Surrogate-model predictions

ML-predicted r²SCAN+rVV10 gives a WB(001)/KNdS₂(101̄1) stack (remark: this method failed a lab check: work of separation) an ideal work of separation (W_sep) of 0.56 J/m^2.